monoclinic Ca6As2H (No. 14), (100) slab
functional: ML-r²SCAN
work function Φ: 2.7 eV

cubic ordered ZnTe0.25S0.75 (No. 215)
functional: ML-r2SCAN+rVV10
predicted band gap Eg: 1.8 eV

monoclinic Tb(NO3)3 (No. 14)
functional: ML-r2SCAN+rVV10
remark: 4f levels left out
predicted band gap Eg: 4.0 eV

LuTaO4 (P2/c), Zr on Lu's site
functional: an ML model of the study of a defect (r2SCAN, against HSE06's band edges, with one trapped carrier's self-interaction removed)
remark: further charges may be stable
E_form (mid-gap Fermi level, growth conditions favoring the defect): -1.3 eV